Properties predicted by machine learning for known or invented materials.

Compound  Space group  System  Method  Remark  Result
CsNbO3/LaScO3 heterojunction on a (001) KTa0.75Nb0.25O3 substrate  -  -  an ML model of a dielectric-dependent hybrid + spin-orbit coupling  this method failed a lab check  conduction band offset ΔEc (positive if lower in CsNbO3) 3.2 eV
Al8SbAs7  F-43m  Mg on Al's site  ML-DD-RSH-CAM  further charges may be stable  acceptor ionization energy (0/1-) 0.3 eV